1. Ba1 F1 O4 Re1 [C2/m]: ML-DFT-r2SCAN hole mass 12.3 m_e
2. F6 Fr2 La1 Tl1 [Fm-3m]: ML-DFT-r2SCAN hole mass 1.03 m_e
3. Ba2 Mn1 O3 [Cmce]: ML-DFT-r2SCAN hole mass 10.9 m_e
4. Mo1 O33 Sb12 [C2]: ML-DFT-r2SCAN hole mass 8.5 m_e
5. KLiNb(CO3)(SeO4) [P21]: ML-r2SCAN+U hole mass 13.7 m_e
6. Bi8 Cs6 Np3 S19 Te2 [C2/m]: ML-r2SCAN+rVV10 hole mass 2.97 m_e
7. Hf2 I4 K1 Rb3 Se8 [P-6m2]: ML-r2SCAN+rVV10 hole mass 1.31 m_e
8. Gd2Si3O9 [P63/mcm]: ML-DFT-r2SCAN hole mass 2.27 m_e